Properties predicted by machine learning for materials that may not exist

ML-r2SCAN+U gives GdMgO3 (space group Pc) a VB1–VB2 splitting in the spin channel of the VBM of 0.007 eV.
ML-r2SCAN+U gives BaSr2NpNi3Sb2O18 (space group P21/c) a VB1–VB2 splitting in the spin channel of the VBM of 0.005 eV.